# Surrogate-model predictions for known or invented materials (not simulated directly)

We ran ML-r²SCAN on orthorhombic LaRh$_{2}$YZn [Imm2, orthorhombic] and found that its interband ε2 (5 eV) is 7.03.
When Ca3Co2Sn4 [C2/m] is calculated with ML-r²SCAN, the interband ε2 (5 eV) is 6.92.
When orthorhombic Ag$_{2}$In$_{8}$Ni$_{3}$ [Cmmm, orthorhombic] is calculated with ML-r²SCAN, the interband ε2 (5 eV) is 4.38.
When cubic BaGeIn [P2$_{1}$3, cubic] is calculated with ML-r²SCAN, the interband ε2 (5 eV) is 5.46.
When hexagonal Ni$_{2}$Sr [P$\bar{6}$2m, hexagonal] is calculated with ML-r²SCAN, the interband ε2 (5 eV) is 3.96.
We ran ML-r²SCAN on FeNi3Ag2 [P4/mmm] and found that its interband ε2 (5 eV) is 4.95.
When orthorhombic CaCuRhSr [Amm2, orthorhombic] is calculated with ML-r²SCAN, the interband ε2 (5 eV) is 3.26.
We ran ML-r²SCAN on orthorhombic CuFe$_{10}$Pd$_{12}$Rh [Pmmm, orthorhombic] and found that its interband ε2 (5 eV) is 5.85.
We ran ML-r²SCAN on tetragonal AgAu$_{6}$Ta [P4/mmm, tetragonal] and found that its interband ε2 (5 eV) is 6.44.
When monoclinic Au$_{2}$B$_{2}$In$_{2}$Si$_{8}$Sn$_{3}$ [P2$_{1}$/m, monoclinic] is calculated with ML-r²SCAN, the interband ε2 (5 eV) is 8.9.
We ran ML-r²SCAN on tetragonal MnNi$_{2}$ [I4$_{1}$/amd, tetragonal] and found that its interband ε2 (5 eV) is 6.40.
We ran ML-r²SCAN on Rh7Sb [Fm-3m] and found that its interband ε2 (5 eV) is 5.96.
When hexagonal Ag$_{2}$GaLa [P6$_{3}$/mmc, hexagonal] is calculated with ML-r²SCAN, the interband ε2 (5 eV) is 6.99.
When rhombohedral FeGaNi$_{2}$Sc$_{4}$ [R$\bar{3}$m, rhombohedral] is calculated with ML-r²SCAN, the interband ε2 (5 eV) is 9.1.
When orthorhombic AuLa$_{4}$Rh$_{3}$ [Pmm2, orthorhombic] is calculated with ML-r²SCAN, the interband ε2 (5 eV) is 7.53.
We ran ML-r²SCAN on tetragonal Mg$_{3}$PRu$_{4}$Sc$_{2}$ [P4mm, tetragonal] and found that its interband ε2 (5 eV) is 8.27.
When orthorhombic BaHf$_{2}$Mg$_{10}$ [Fmmm, orthorhombic] is calculated with ML-r²SCAN, the interband ε2 (5 eV) is 2.70.
We ran ML-r²SCAN on cubic Al$_{3}$Zn [Pm$\bar{3}$m, cubic] and found that its interband ε2 (5 eV) is 1.46.
When cubic MnPdRhZr [F$\bar{4}$3m, cubic] is calculated with ML-r²SCAN, the interband ε2 (5 eV) is 10.6.
When Y2Pd3ZnAl4 [P-4m2] is calculated with ML-r²SCAN, the interband ε2 (5 eV) is 7.23.
We ran ML-r2SCAN+rVV10 on tetragonal BaBiNi$_{2}$ [P4mm, tetragonal] and found that its interband ε2 (5 eV) is 6.56.
When rhombohedral NiSc$_{3}$Zn$_{8}$ [R3m, rhombohedral] is calculated with ML-r²SCAN, the interband ε2 (5 eV) is 9.2.
When U2PO6 [P42/mnm] is calculated with ML-r²SCAN, the interband ε2 (5 eV) is 2.93.
We ran ML-r²SCAN on Pt6RhHf3 [P1] and found that its interband ε2 (5 eV) is 12.4.
We ran ML-r²SCAN on hexagonal Al$_{7}$La$_{9}$Mg$_{2}$Zn$_{10}$ [P$\bar{6}$m2, hexagonal] and found that its interband ε2 (5 eV) is 6.93.
When trigonal Ga$_{2}$ScSi$_{2}$ [P$\bar{3}$m1, trigonal] is calculated with ML-r²SCAN, the interband ε2 (5 eV) is 9.8.
When tetragonal Au$_{4}$Nb$_{5}$Pd [P4/mmm, tetragonal] is calculated with ML-r²SCAN, the interband ε2 (5 eV) is 10.1.
We ran ML-r²SCAN on cubic Al$_{7}$Zn [Fm$\bar{3}$m, cubic] and found that its interband ε2 (5 eV) is 1.51.
We ran ML-r²SCAN on cubic MgRh$_{3}$ [Pm$\bar{3}$n, cubic] and found that its interband ε2 (5 eV) is 5.24.
When tetragonal Ga$_{4}$InPt$_{2}$Rh$_{3}$ [P$\bar{4}$m2, tetragonal] is calculated with ML-r²SCAN, the interband ε2 (5 eV) is 7.41.
When tetragonal Cr$_{4}$Ir$_{3}$Ru [P4/mmm, tetragonal] is calculated with ML-r²SCAN, the interband ε2 (5 eV) is 9.0.
When orthorhombic Au$_{3}$La$_{4}$Pd [Pmm2, orthorhombic] is calculated with ML-r²SCAN, the interband ε2 (5 eV) is 6.70.